Surrogate-model predictions

Formula & Functional & Remark & Result \\
\hline
P63/mmc Zn(0001) on Pm-3m TbHg(111) & ML-predicted r2SCAN+rVV10 & - & interface separation energy 1.87 J/m² \\
tetragonal PtS(100) deposited on rhombohedral RbDyS2(0001) & ML-predicted r2SCAN+rVV10 & - & interface separation energy 0.75 J/m² \\
CsCl-type NdHg(110) deposited on orthorhombic LaCrO3(100) & ML-predicted r2SCAN+rVV10 & this method failed a lab check: work of separation & interface separation energy 2.17 J/m² \\
cubic Co2MnSi(110) deposited on NaCl-type ThGe(100) & ML-predicted r2SCAN+rVV10 & - & interface separation energy 2.79 J/m² \\
Ce(001)/RuB2(110) & ML-predicted r2SCAN+rVV10 & this method has passed no lab check, and failed one on pairs that react & work of interfacial separation per unit area 3.96 J/m² \\
Fd-3m HfMo2(110) on P63/mmc Ru(0001) & ML-predicted r2SCAN+rVV10 & - & interface separation energy 5.2 J/m² \\
fcc Pt(110) deposited on tetragonal Ta2B(001) & ML-predicted r2SCAN+rVV10 & - & interface separation energy 5.96 J/m² \\
P-3m1 BaMg2P2(0001) on P4/nmm WO3(001) & ML-predicted r2SCAN+rVV10 & - & interface separation energy 0.76 J/m² \\
cubic Fe(111) deposited on β-Zr2N2S(0001) & ML-predicted r2SCAN+rVV10 & this method failed a lab check: work of separation & interface separation energy 2.41 J/m² \\
hexagonal Mg(10-10) deposited on chalcopyrite CuAlTe2(103) & ML-predicted r2SCAN+rVV10 & this method failed a lab check: work of separation & interface separation energy 0.96 J/m² \\
tetragonal TiAl3(101) deposited on orthorhombic FeAl6(111) & ML-predicted r2SCAN+rVV10 & - & interface separation energy 2.93 J/m² \\
cubic YPt3(100) deposited on chalcopyrite MgGeAs2(110) & ML-predicted r2SCAN+rVV10 & this method failed a lab check: work of separation & interface separation energy 2.79 J/m² \\